A fitted model's guesses for real and hypothetical materials.

1. La2Ni7P4 (space group Pmn21): ML-DFT-r2SCAN interband imaginary permittivity ε″ at 1.5 eV 21.4
2. SrLaCu13 (space group R-3m): ML-DFT-r2SCAN Debye characteristic temperature from the first moment of the phonon spectrum 280 K
3. MnAlSn (space group P4/nmm): ML-DFT-r2SCAN imaginary part of the relative permittivity at 633 nm 22.4
4. ZrAl2Sn (space group I4/mmm): ML-DFT-r2SCAN reflectivity at the bottom of the spectral dip 55.0 %
5. CaY2Zn2 (space group P4/mbm): ML-DFT-r2SCAN universal anisotropy index A^U 1.07
6. YAl4N5 (space group Cmmm), for T = 300 K: ML-DFT-r2SCAN median lifetime of heat-carrying phonons 7.3 ps
7. Ni24H28B2CaFr16O2 (space group P-1): ML-r2SCAN+rVV10 shifted to the HSE06 gap n(0) 2.35
8. CuZn (110) in contact with B-terminated aluminium diboride-type TiB2 (0001): ML-r2SCAN+rVV10 (remark: this method failed a lab check) work of adhesion (capped at twice the metal surface energy) 3.31 J m-2
9. Sr12Ti4WO23 (space group P-3): ML-DFT-r2SCAN sub-bandgap reflectance 0.110
10. CaPd2RuGa4 (space group C2/m): ML-DFT-r2SCAN smallest eigenvalue of the unscreened plasma frequency tensor 2.33 eV
11. Li2NbO4 (space group Imma): ML-r2SCAN+U predicted direct gap E_g^dir 1.86 eV
12. MoMnP (space group P-62m): ML-DFT-r2SCAN net magnetization 0.001 μB per atom